Estimates, from a fitted model

Te₀.₄Se₀.₆F₆ has a room-temperature ML-estimated characteristic Debye temperature of 190 K.

Chapter 3 focuses on Li₂PPt₃, with an ML-estimated Debye temperature of 259 kelvin.

As discussed, the ML-estimated θ_D of Li₂OSb₂Ti₂ is 240 K.

-- ML-estimated θ_D of La₄MgRh is 210 kelvins

As for C₂HfMo₂, its ML-estimated Debye temperature is 612 K.

Furthermore, SrTe2 exhibits an ML-estimated characteristic Debye temperature of 185 K.

The material of interest, BNi₃Si, has an ML-estimated Debye temperature of 460 K.

As discussed, the ML-estimated Debye temperature of Cr₂O₈Zr is 390 K.

Using AgTe2? Its ML-estimated Debye temperature is 165 K.

In contrast, Ge₅La₄Mg₂Re has an ML-estimated Debye temperature θ_D of 250 K.

In contrast, BaNi1.4Zn0.6 has an ML-estimated Debye temperature Θ_D of 190 K.

The ML-estimated Debye temperature θ_D of CaPd₁.₉₆Pt₀.₀₁As₂ equals 232 kelvin.